Mg₄HfN₄ (Aea2) by ML-r²SCAN => effective mass of electrons 0.33 m0